These calculated values have been blurred a little, so none is exact

Formula, Space group, Case, Method, Activation energy for migration (along [0 0 1]) [eV]
GeO2, P42/mnm, "Au interstitial, q = +3, rutile", approximate r2SCAN, 0.49